Surrogate-model predictions

| compound | symmetry | case | theory | remark | result |
|---|---|---|---|---|---|
| monoclinic ZrO2 | P21/c | Nb on Zr's site next to Ta on Zr's site | ML-estimated HSE06 | - | complex binding energy (> 0 is attractive) for (Nb_Zr–Ta_Zr)[−1] formed from Nb_Zr[−1] + Ta_Zr[0] 0.09 eV |
| tetragonal SrTiO3 | No. 140 | cobalt interstitial paired with a cadmium atom occupying a titanium lattice site | ML-estimated HSE06 | shallow levels aren't counted | (−1/−2) level relative to the valence band maximum 3.38 eV |
| bixbyite In2O3 | No. 206 | missing oxygen atom paired with a strontium atom occupying an indium lattice site | surrogate HSE06 | shallow levels aren't counted | (+2/+1) level relative to the valence band maximum 0.09 eV |
| α-quartz SiO2 | P3221 | B on Si's site next to Te on O's site | ML-estimated HSE06 | - | complex binding energy (> 0 is attractive) for neutral pair from neutral constituents 3.08 eV |
| alpha-GaN | - | fluorine interstitial paired with a sulfur atom occupying a nitrogen lattice site | ML-estimated HSE06 | - | complex binding energy (> 0 is attractive) for (S_N–F_i)[0] formed from S_N[+1] + F_i[−1] 0.67 eV |
| β-Ga2O3 | No. 12 | zinc atom occupying a gallium lattice site paired with an indium atom occupying a gallium lattice site | ML-HSE06 | - | complex binding energy (> 0 is attractive) for neutral pair from neutral constituents 0.03 eV |
| 2H-WSe2 | - | silicon atom occupying a tungsten lattice site paired with a silver atom occupying a tungsten lattice site | ML-predicted HSE06 | shallow levels aren't counted | acceptor ionization energy (0/−1) 0.28 eV |
| bixbyite Sc2O3 | - | interstitial fluorine (F_i) diffusion, q=+1 | ML-estimated HSE06 | - | migration barrier 2.57 eV |
| zincblende GaAs | - | interstitial palladium (Pd_i) diffusion, q=0 | ML-predicted r2SCAN | - | migration barrier 0.33 eV |
| MgO | Fm-3m | Cr migration by the interstitial mechanism, rock-salt, charge 0 | ML-r2SCAN | - | migration barrier 0.48 eV |
| 4H-SiC | - | nitrogen atom occupying a carbon lattice site paired with an indium atom occupying a carbon lattice site | estimated HSE06 | shallow levels aren't counted | donor ionization energy (+1/0) 1.99 eV |
| alpha-Al2O3 | - | lutetium atom occupying an aluminum lattice site paired with a chlorine atom occupying an oxygen lattice site | ML-estimated HSE06 | shallow levels aren't counted | (+1/−1) level relative to the valence band maximum 7.74 eV |
| monoclinic HfO2 | - | hydrogen interstitial paired with an arsenic atom occupying a hafnium lattice site | ML-HSE06 | - | complex binding energy (> 0 is attractive) for neutral pair from neutral constituents 3.28 eV |
| zincblende Si0.5Ge0.5 | No. 216 | iron interstitial paired with a boron atom occupying a silicon lattice site, ordered alloy | ML-HSE06 | - | complex binding energy (> 0 is attractive) for (B_Si–Fe_i)[−1] formed from B_Si[−1] + Fe_i[0] 0.09 eV |
| c-Si | - | cobalt interstitial paired with a carbon interstitial | estimated HSE06 | - | complex binding energy (> 0 is attractive) for (C_i–Co_i)[−1] formed from C_i[−1] + Co_i[0] 1.7 eV |
| molybdenite (MoS2) | No. 194 | niobium atom occupying a molybdenum lattice site paired with a gallium atom occupying a sulfur lattice site | ML-HSE06 | - | complex binding energy (> 0 is attractive) for (Ga_S–Nb_Mo)[0] formed from Ga_S[+1] + Nb_Mo[−1] 0.55 eV |